| Compound | Symmetry | Method | Phonon-limited resistivity at 300 K [μΩ cm] |
|---|---|---|---|
| Mn2Ni3As | C2/m | ML-r2SCAN | 47 |
| Co1 Li2 Mo1 | #216 | ML-r2SCAN | 32 |
| Th5Rh2 | C2/c | ML-PBEsol | 144 |
| Hf1 O2 Sc1 | #166 | ML-PBEsol | 34 |
| In1 Sn1 Zn1 | #2 | ML-r2SCAN | 16 |
| B7 Cr2 Fe21 Ta1 Ti1 | #189 | ML-PBEsol | 60 |
| Al6 N12 Sb1 Zn1 | #148 | ML-r2SCAN | 65 |
| Fe1 Ge1 Hf1 | #139 | ML-PBEsol | 35 |
| C1 Ga1 S2 | #111 | ML-PBEsol with spin–orbit coupling | 37 |
| Ag1 Au1 Mg3 | #12 | ML-r2SCAN | 7 |
| Mg5Pd4Cu | P4/mmm | ML-PBEsol | 5 |
| Ir4 Rh1 Zr1 | #216 | ML-r2SCAN | 49 |
| PuRuB2 | Pnma | ML-PBEsol | 163 |
| As2 Li1 | #166 | ML-r2SCAN | 55 |
| Nb1 Pt5 Si7 Sr4 | #229 | ML-r2SCAN | 47 |
| Ca2 Tc1 | #139 | ML-r2SCAN | 30 |